Surrogate-model predictions for real and hypothetical materials (not simulated directly).

Calculations on K₂S(110) on a PbF₂(110) substrate, lattice match 4 with ML-r²SCAN+rVV10 (remark: this method failed a lab check) yield a separation work of 0.79 J/m2.

With ML-r²SCAN+rVV10, we obtain for SrTa₂O₆(101) on a Cs₂TeCl₆(111) substrate (remark: this method failed a lab check) a separation work of 0.49 J/m2.

Calculations on F-43m AlSb(111)B on I4/mcm TiSb2(110) with ML-r²SCAN+rVV10 (remark: this method failed a lab check) yield a separation work of 1.48 J/m2.

With ML-r²SCAN+rVV10, we obtain for IrGe₄(0001) on a GaAs(111)B substrate, lattice match 2 (remark: this method failed a lab check) a separation work of 1.73 J/m2.

Calculations on YNiSb(110) on a Ti₃Ge(110) substrate, lattice match 4 with ML-r²SCAN+rVV10 (remark: this method failed a lab check) yield a separation work of 2.50 J/m2.

Calculations on Cu₂CdSiTe₄(001) on a GaP(110) substrate with ML-r²SCAN+rVV10 (remark: this method failed a lab check) yield a separation work of 0.47 J/m2.

With ML-r²SCAN+rVV10, we obtain for Te₄O₉(0001) on a BaSnO₃(100) substrate (remark: this method failed a lab check) a separation work of 0.76 J/m2.

Calculations on RbTmO₂(0001) on an InTe(100) substrate with ML-r²SCAN+rVV10 (remark: this method failed a lab check) yield a separation work of 0.35 J/m2.

Calculations on P-4m2 HgCdTe2(001) [zincblende (100)] on P4/nmm BiOF(001) with ML-r²SCAN+rVV10 (remark: this method failed a lab check) yield a separation work of 0.29 J/m2.

Calculations on TaRu(110) on a Se(101̄0) substrate with ML-r²SCAN+rVV10 (remark: this method failed a lab check) yield a separation work of 3.89 J/m2.

Calculations on Al(100) on a TiN(100) substrate, lattice match 2 with ML-r²SCAN+rVV10 (remark: this method failed a lab check) yield a separation work of 1.22 J/m2.

With ML-r²SCAN+rVV10, we obtain for NiO(100) on a CuAlTe₂(001) substrate (remark: this method failed a lab check) a separation work of 0.49 J/m2.

Calculations on Ba₂ZnN₂(001) on an AlInN₂(010) [wurtzite (10-10)] substrate with ML-r²SCAN+rVV10 (remark: this method failed a lab check) yield a separation work of 1.38 J/m2.

With ML-r²SCAN+rVV10, we obtain for OsSb₂(101) on a SnO₂(110) substrate, lattice match 2 (remark: this method failed a lab check) a separation work of 1.37 J/m2.

Calculations on C2/m CuAl(11-2) on F-43m BeTe(110) with ML-r²SCAN+rVV10 (remark: this method failed a lab check) yield a separation work of 0.86 J/m2.

With ML-r²SCAN+rVV10, we obtain for Pnma TiSi(210) on P63/mmc PdTe(10-10) (remark: this method failed a lab check) a separation work of 1.56 J/m2.

With ML-r²SCAN+rVV10, we obtain for NiAs(101̄0) on a rhombohedral LaAlO₃(0001) substrate (remark: this method failed a lab check) a separation work of 0.67 J/m2.

Calculations on MgTe(112̄0) on a PbTe(110) substrate with ML-r²SCAN+rVV10 (remark: this method failed a lab check) yield a separation work of 0.49 J/m2.

With ML-r²SCAN+rVV10, we obtain for ferroelectric orthorhombic ZrO₂(210) on a SrMoO₄(001) substrate (remark: this method failed a lab check) a separation work of 1.26 J/m2.

With ML-r²SCAN+rVV10, we obtain for CuInS₂(110) on a cubic GaN(110) substrate (remark: this method failed a lab check) a separation work of 1.24 J/m2.

With ML-r²SCAN+rVV10, we obtain for ScAl₃(100) on a Rb₂Te(111) substrate (remark: this method failed a lab check) a separation work of 0.40 J/m2.

Calculations on BeO(112̄0) on a CaCd₂P₂(0001) substrate with ML-r²SCAN+rVV10 (remark: this method failed a lab check) yield a separation work of 0.45 J/m2.

Calculations on P63/mmc Cd(10-10) on Pm-3m SrSnO3(100) with ML-r²SCAN+rVV10 (remark: this method failed a lab check) yield a separation work of 1.12 J/m2.

With ML-r²SCAN+rVV10, we obtain for Nb(100) on a NiSb(101̄0) substrate (remark: this method failed a lab check) a separation work of 2.96 J/m2.